Estimates, from a fitted model

For each compound: ML-estimated ionization energy [eV]; ML-estimated nanoindentation hardness [gigapascals]; ML-estimated thermal conductivity [W/m·K]; ML-estimated bandgap [electronvolts]
Sm$_{0.9}$Pr$_{0.1}$MnTeF: 4.98 3.24 1.8 1.11
SrGeTeF: 4.36 2.51 1.7 1.18
S$_{5}$Zr: 6.02 2.22 4.1 1.50
AlGd$_{2}$Cl$_{9}$: 8.28 1.40 1.1 5.60
AsCsGe2Se3Te: 4.81 1.68 0.47 1.41
AsGa$_{2}$N: 5.57 9.2 14 1.35
MnAsSe3: 5.74 1.48 3.4 1.58
W$_{2}$Sm$_{2}$S$_{7}$: 5.56 4.22 2.5 0.90
CH$_{6}$NSiF$_{3}$: 8.66 1.21 1.5 7.96
CPdH18N4Br6: 6.24 0.93 1.3 2.75
Ca3Al7Sb5P4: 4.93 4.24 3.7 1.02
PH$_{9}$AuC$_{3}$Br$_{3}$: 6.33 1.02 1.2 2.42
La$_{3}$P$_{2}$N$_{5}$Se$_{2}$: 5.47 6.6 3.9 2.89
CdK$_{2}$Cl$_{4}$: 7.30 0.345 1.2 5.09
Cu$_{1.6}$Li$_{0.4}$SnS$_{3}$ [#9]: 5.50 2.62 1.8 1.25